| formula | symmetry | method | remark | bandgap (r2SCAN, SOC not included) [eV] |
|---|---|---|---|---|
| Mn3Te2SeBr6 | Cc | ML-r²SCAN | - | 1.2 |
| PbPd2Ti2Ba4O13 | P-1 | ML-r²SCAN | - | 1.0 |
| Mo2SmTlO8 | Pmm2 | ML-r²SCAN | 4f levels left out | 3.5 |
| Ga3GeSe4Br2Cl3 | I2_12_12_1 | ML-r²SCAN | - | 2.2 |
| CaSrFrBr5 | R3c | ML-r²SCAN | - | 5.0 |
| CaBa3As4Se11 | Pnnm | ML-r²SCAN | - | 1.4 |
| C13H9BeNS4 | C2/c | ML-r²SCAN | - | 2.1 |
| InNa2Cs13Sb6 | P6_3/mmc | ML-r²SCAN | - | 0.9 |
| C12H15FN2O2Se | P-1 | ML-r²SCAN | - | 3.1 |
| C12H11FO4Mo | P-1 | ML-r²SCAN | - | 2.8 |
| LiGaSe2O6 | I-42d | ML-r²SCAN | - | 5.0 |
| RbGe3As3 | Pnma | ML-r²SCAN | - | 1.0 |
| HgCdTiAsO5F2 | P-1 | ML-r²SCAN | - | 2.4 |
| K5AtCl4 | R-3m | ML-r²SCAN | - | 3.3 |
| C4H17Ga11 | P21/m | ML-r²SCAN | - | 2.4 |
| Zn2Al2Se5 | P-3m1 | ML-r²SCAN | - | 1.0 |
| C2H2As8O3Pb | C2/c | ML-r²SCAN | - | 1.6 |
| GeBi4Se6S | R3m | ML-r²SCAN | - | 0.4 |
| TlLiCO3 | P-62m | ML-r²SCAN | - | 3.7 |
| Mg3LaN3 | I4_1/a | ML-r²SCAN | - | 2.0 |
| Tl4K2O7 | P-31m | ML-r²SCAN | - | 0.4 |
| Sn2Sr3Sb4 | P321 | ML-r²SCAN | - | 0.6 |
| AuK3Se2 | R-3c | ML-r²SCAN | - | 2.6 |
| TcLaNa2N4 | Pmn2_1 | ML-r²SCAN | - | 2.3 |
| HfCs2Cl4F2 | I4/mmm | ML-r²SCAN | - | 4.9 |
| Rb2AgRhBr6 | P-3m1 | ML-r²SCAN | - | 1.3 |
| RhY2SrO6 | P2_1/c | ML-r²SCAN | - | 0.5 |
| PaSiO4Cl | C2/m | ML-r²SCAN | - | 2.6 |
| Rb3Zr2P5Se18 | Cc | ML-r²SCAN | - | 1.7 |
| MnZnKF5 | Imma | ML-r²SCAN | - | 2.8 |
| Bi2Ba2Si4O13 | C2/c | ML-r²SCAN | - | 4.3 |
| B13H9SrNO4 | C2/c | ML-r²SCAN | - | 4.4 |